Estimated by a model fitted to DFT

Cmcm NiB(010) on P-6m2 WC(10-10) by surrogate r²SCAN+rVV10 -> ideal work of separation 3.2 J/m^2
ε-GaSe(0001)/Li₂Te(110) interface by surrogate r²SCAN+rVV10 -> ideal work of separation 0.2 J/m^2
I41/amd Sn(110) on R-3m PtCoO2(01-12) by surrogate r²SCAN+rVV10 -> ideal work of separation 1.7 J/m^2
Co₂Si(001)/cubic BN(100) interface by surrogate r²SCAN+rVV10 (remark: this method failed a lab check: work of separation) -> ideal work of separation 4 J/m^2